At the ML-DFT-r2SCAN level, Ge3(Sb2O7)2 (P21/c) (at 300 K) shows a frequency below which phonons contribute 90% of κL of 156 cm^-1.